Surrogate-model predictions

ML-predicted r2SCAN+rVV10 predicts that Fd-3m ZrW2(100) on P63/mmc Mg(0001) has a work of separation W_sep of 2.85 J/m2.
ML-predicted r2SCAN+rVV10 predicts that P-6m2 LiPd(10-11) on Fm-3m LaTe(100) has a work of separation W_sep of 1.67 J/m2.
ML-predicted r2SCAN+rVV10 predicts that the K2O(111) [Fm-3m]/AlP(100) [F-43m] interface has a work of separation W_sep of 0.7 J/m2.
ML-predicted r2SCAN+rVV10 gives Nb2C(01−11) (anti-CdI2 type) covered by TiN(001) (remark: this method has passed no lab check, and failed one on pairs that react) a work of separation W_sep of 2.9 J/m2.
ML-predicted r2SCAN+rVV10 predicts that the MoO2(10-1) [P21/c]/ThRh3(111) [Pm-3m] interface has a work of separation W_sep of 2.58 J/m2.
ML-predicted r2SCAN+rVV10 gives I4/mmm Gd2BiO2(101) on P63/mmc Co(10-10) a work of separation W_sep of 2.09 J/m2.
ML-predicted r2SCAN+rVV10 predicts that Ta2Si(101) (CuAl2 type) covered by Sc(0001) (remark: this method has passed no lab check, and failed one on pairs that react) has a work of separation W_sep of 3.48 J/m2.
ML-predicted r2SCAN+rVV10 gives the LaGa2(0001) [P6/mmm]/Bi2O2S(110) [Pnnm] interface (remark: this method failed a lab check: work of separation) a work of separation W_sep of 2.76 J/m2.
ML-predicted r2SCAN+rVV10 gives P63/mmc MoS2(0001) on Cmce KO(110) a work of separation W_sep of 0.43 J/m2.
ML-predicted r2SCAN+rVV10 predicts that Y2Si2O7(111) (thortveitite type) covered by Au(001) (remark: this method failed a lab check: a work of adhesion's change between two substrates) has a work of separation W_sep of 0.68 J/m2.
ML-predicted r2SCAN+rVV10 gives the TaBO4(110) [I41/amd]/B6O(10-11) [R-3m] interface a work of separation W_sep of 3.2 J/m2.
ML-predicted r2SCAN+rVV10 gives Pnnm PtGe2(110) on P4/nmm SnO(001) (remark: this method failed a lab check: work of separation) a work of separation W_sep of 0.44 J/m2.
ML-predicted r2SCAN+rVV10 predicts that B-terminated VB2(0001) (aluminium diboride type) covered by AgMg(110) (remark: this method has passed no lab check, and failed one on pairs that react) has a work of separation W_sep of 2.74 J/m2.
ML-predicted r2SCAN+rVV10 gives the YScO3(001) [Pnma]/LaOF(100) [P4/nmm] interface a work of separation W_sep of 1.57 J/m2.
ML-predicted r2SCAN+rVV10 predicts that Nb-terminated Nb2AlC(0001) (211 MAX type) covered by Ni(111) (remark: this method has passed no lab check, and failed one on pairs that react) has a work of separation W_sep of 5.39 J/m2.
ML-predicted r2SCAN+rVV10 gives the TiC(100) [Fm-3m]/Sb2Te2Se(0001) [R-3m] interface (remark: this method failed a lab check: work of separation) a work of separation W_sep of 0.39 J/m2.